Properties predicted by machine learning for known or invented materials (not simulated directly)

ML-r2SCAN predicts that CrGeS (P2₁3) has a m*_DOS (electrons) of 5.1 mₑ.
ML-r2SCAN gives IrGa₅ (C2/m) an electronic density of states at the Fermi level N(E_F) of 0.274 per eV per atom.
ML-r2SCAN predicts that Y₁₆MnAl₃Zn₂₀ (P2₁/m) has a Poisson's ratio of 0.257.
ML-r2SCAN predicts that Fe12Co8Ag5Pt5 (F-43m) has a spin polarization of the current of 81 %.
ML-r2SCAN+rVV10 gives Nd₃AgGeSe₇ (P6₃) an equivalent Debye temperature for the first phonon frequency moment of 259 K.
ML-r2SCAN gives Hf3P4 (I-43d) a r2SCAN band gap before spin-orbit correction of 0.21 eV.
ML-r2SCAN+rVV10 gives LaMgP₂ (P4/nmm) (remark: probably metallic, and in good metals electrons carry most of the heat) a κ_min of 0.84 W/m-K.
ML-r2SCAN predicts that VMnIr6 (P-6m2) has an optical absorption per unit volume of a small spherical particle in water between 700 and 1350 nm of 2.99 μm²/μm³.
ML-r2SCAN+U predicts that Ta7O13 (P1) has a linear pressure coefficient of E_g of -4 meV/GPa.
ML-r2SCAN, against HSE06's band edges gives Be on P's site in Pb2P2Se6 (P21/c) a deepest defect transition level, from the nearer of the VBM and CBM of 0.373 eV.
ML-r2SCAN predicts that SrHI (P4/nmm) has a vibrational free energy at 50 K of 61.6 meV atom⁻¹.
ML-r2SCAN predicts that a (10-1) slab of YAl₃O₆ (C2/c) has an estimated electronic band gap of the surface of 4.62 eV.